Formula & Method & Valence band offset (film relative to the substrate) [eV] \\
\hline
MgSe(100)/Ag$_{2}$SiS$_{3}$(001) interface & ML-r2SCAN+rVV10 with HSE06 band edges & 0.29 \\
InS(010)/tetragonal BaTiO$_{3}$(110) interface, lattice match 2 & ML-r2SCAN+rVV10 with HSE06 band edges & 2.05 \\
Ba$_{2}$MgWO$_{6}$(100)/PbS(100) interface & ML-r2SCAN+rVV10 with HSE06 band edges & -2.77 \\
BP(111)B/ZnTe(110) interface & ML-r2SCAN+rVV10 with HSE06 band edges & 0.13 \\
MoSe$_{2}$(0001)/K$_{3}$AuO(110) interface & ML-r2SCAN+rVV10 with HSE06 band edges & -0.64 \\
trigonal La$_{2}$O$_{3}$(0001)/RuAs$_{2}$(010) interface, lattice match 2 & ML-r2SCAN+rVV10 with HSE06 band edges & -1.81 \\
R-3 MgPdF6(11-20) on P42/mnm GeO2(100), fit 3 & ML-r2SCAN+rVV10 with HSE06 band edges & -1.82 \\
NaCl(100)/rhombohedral WS$_{2}$(0001) interface & ML-r2SCAN+rVV10 with HSE06 band edges & -2.13 \\
Mg$_{3}$P$_{2}$(110)/cubic BN(110) interface & ML-r2SCAN+rVV10 with HSE06 band edges & 1.53 \\
Mg$_{2}$Si(110)/TlCl(100) interface & ML-r2SCAN+rVV10 with HSE06 band edges & 2.14 \\
SrCO$_{3}$(001)/BaSe(100) interface & ML-r2SCAN+rVV10 with HSE06 band edges & -2.30 \\
CaCl$_{2}$(010)/CaMoO$_{4}$(112) interface & ML-r2SCAN+rVV10 with HSE06 band edges & 0.66 \\